Surrogate-model predictions

[ML-r2SCAN] diamond, interstitial Ru atom [+2]: migration barrier = 3.74 eV
[ML-predicted HSE06] 4H-SiC, substitutional N on the C sublattice beside Cd substituting for C: binding energy (attraction positive) for Cd_C(-1) + N_C(+1) → Cd_C–N_C(0) = 0.96 eV
[ML-predicted HSE06] orthorhombic Si2N2O, Be in place of one Si atom next to P replacing a Si atom: energy released by the reaction Be_Si(-2) + P_Si(-1) → Be_Si–P_Si(-3) = -0.65 eV
[ML-predicted r2SCAN] zinc-blende GaAs, interstitially diffusing Pd carrying total charge +2: migration barrier = 0.62 eV
[estimated HSE06] theta-Al2O3 in C2/m, C on Al's site next to a vacancy of Al: charge-neutral pair binding energy = 4.88 eV
[ML-predicted r2SCAN] fcc Ir, substitutional Ga on the Ir sublattice diffusing with a Ir vacancy: diffusion barrier = 2.37 eV
[surrogate HSE06] monoclinic ZrO2, Hf at a Zr site next to a Mn_i interstitial: binding energy with the Fermi level at the host's own trapped hole's level = 0.07 eV
[ML-estimated HSE06] monoclinic HfO2, nearest-neighbor pair of substitutional Ta on the Hf sublattice and C in place of one Hf atom (remark: shallow levels aren't counted): -3/-4 charge-state transition energy above the VBM = 5.14 eV
[ML-estimated HSE06] HfSiO4 in I41/amd, Si_Hf-Be_i pair (remark: shallow levels aren't counted): thermodynamic charge transition level (+1/0) from the valence band = 4.06 eV
[ML-HSE06] wurtzite AlN, substitutional Ba on the Al sublattice next to a Zr atom occupying an Al site: binding energy (positive if they attract) (Ba_Al(0) + Zr_Al(+1) → Ba_Al–Zr_Al(+1)) = 0.35 eV
[ML-r2SCAN] Sc2O3 in Ia-3, interstitial Fe diffusion, bixbyite, charge 0: migration barrier = 0.91 eV
[ML-HSE06] α-quartz SiO2, Ba_Si-F_i complex (remark: shallow levels aren't counted): ε(-2/-3) above the valence band maximum = 4.37 eV
[ML-predicted HSE06] zinc-blende InP, As_In substitutional defect and the In monovacancy side by side: pair binding energy (As_In(+1) + v_In(-1) → As_In–v_In(0)) = 1.37 eV
[ML-predicted HSE06] zinc-blende ZnSe in F-43m, Na on the Zn site next to Te on the Se site: binding energy (attraction positive) for Na_Zn(-1) + Te_Se(0) → Na_Zn–Te_Se(-1) = 0.07 eV
[estimated r2SCAN] ZrSiO4 in I41/amd, migration of interstitial Pd, zircon-type, charge 0: migration energy = 0.12 eV
[ML-predicted HSE06] diamond cubic Si in Fd-3m, V_Si-Be_i pair: equilibrium binding energy at the valence band's top = 1.32 eV
[ML-predicted HSE06] tetragonal SrTiO3 in I4/mcm, complex of magnesium at a strontium site and an antimony atom occupying a strontium site (remark: shallow levels aren't counted): E(+1/-1) − E_VBM = 3.23 eV
[ML-HSE06] InGaZnO4 in P2/m, aluminum substituting for zinc next to a Cr_i interstitial, an ordered alloy: pair binding energy for a Fermi level at the conduction band's bottom = 0.12 eV
[ML-predicted HSE06] beta-Ga2O3 in C2/m, missing Ga atom next to a Li interstitial (remark: shallow levels aren't counted): location of ε(-1/-2) above the valence band edge = 1.71 eV
[ML-estimated HSE06] wurtzite ZnO, nearest-neighbor pair of interstitial iron and a titanium atom occupying a zinc site: pair binding energy at total charge +3 = -1.09 eV
[estimated HSE06] beta-Si3N4 in P63/m, Zn on Si's site next to interstitial O (remark: shallow levels aren't counted): -2/-4 level, VBM-referenced = 3.34 eV
[ML-HSE06] wurtzite BeO, nearest-neighbor pair of silicon on the beryllium site and scandium on the beryllium site: binding energy evaluated at the valence band's top = -1.46 eV
[ML-predicted HSE06] Hf0.5Zr0.5O2 in hafnia's polar orthorhombic form, with Hf and Zr in alternate (001) planes, Al on the Hf sublattice and the Se_O substitutional defect on neighbouring sites (remark: shallow levels aren't counted): thermodynamic +5/+3 level above the valence band = 1.25 eV
[estimated HSE06] rutile GeO2, Ba on Ge's site next to F on O's site (remark: shallow levels aren't counted): transition level above valence band (+1/0) = 1.05 eV
[surrogate HSE06] bulk hexagonal BN, I on the N sublattice next to a single Si atom replacing B (remark: shallow levels aren't counted): +1/-1 charge-state transition energy above the VBM = 4.72 eV
[ML-predicted HSE06] wurtzite GaN, substitutional Nb on the Ga sublattice paired with an extra, interstitial Be atom (remark: shallow levels aren't counted): +4/+3 ionization level above the VBM = 1.22 eV
[ML-HSE06] zinc-blende GaSb, Sb vacancy directly beside Ge at a site normally held by Ga: complex binding energy for total charge 0 = 0.74 eV
[ML-estimated HSE06] diamond-cubic Ge in Fd-3m, complex of a La_Ge substitution and Pt substituting for Ge: binding energy (positive if they attract) (Fermi level at mid-gap) = 0.88 eV
[ML-predicted r2SCAN] Al in Fm-3m, Bi on Al moving with a neighbouring V_Al, fcc: migration energy = 0.99 eV
[ML-HSE06] cubic Y2O3 in Ia-3, B in place of one Y atom paired with Zn replacing an Y atom: binding energy, neutral complex from neutral partners = 0.88 eV
[surrogate r²SCAN] TaC in Fm3̄m, cubic, vacancy-mediated vanadium diffusion on the Ta sublattice, rock-salt: migration barrier = 4.78 eV
[ML-r2SCAN] LaAlO3 in R-3c, Fe_int^+3, rhombohedral: diffusion barrier = 2.01 eV